compound; symmetry; system; theory; remark; result
Nb; Im-3m; dilute Ba dopant; ML-r2SCAN; -; heat of solution with respect to the pure elemental solute 4.02 eV
Rb2Mg7Mo12O32; P3m1; neutral O vacancy, O-rich; ML-r2SCAN; -; defect formation energy 4.62 eV
Na4V2O7; P-3m1; (0001) surface, from the bulk band edges; ML-HSE06; -; IP 6.38 eV
GaAsSb (Sb content 25%)/InAsP (P content 81.25%), pseudomorphic on ZnTe(001); -; -; ML-HSE06 with spin–orbit coupling; this method failed a lab check; band offset CBM(second layer) − CBM(first layer) 0.08 eV
Pnma IrGe(011) contact on R3m BaTiO3(11-20), coincidence cell 2; -; -; ML-r2SCAN+rVV10 with HSE06 band edges; this method failed a lab check; n-type Schottky barrier height 0.23 eV
melt-quenched amorphous Ti0.78Nb0.22O2.11; -; -; ML-r2SCAN; a learned potential made the glass; ε_s 30.9
Ir13Al12Si16; P63/m; -; ML-r2SCAN; -; shear modulus μ 84 GPa
LuB2 contact on c-BN(001); -; -; ML-r2SCAN; -; energy per unit interface area 3.61 J/m^2
Cs12La2Y3Zr5Pd18; R-3; -; ML-PBEsol; -; predicted E_g 0.00 eV
Sc8Hf9RhB36(01-15) surface; R-3m; -; ML-r2SCAN; -; surface energy σ 3.05 J/m^2
SbPdHf; P213; (100) surface; ML-r2SCAN; -; work function 4.14 eV
Gd3GeO5N; Cmc21; -; ML-HSE06; -; formation energy per atom -2.77 eV/atom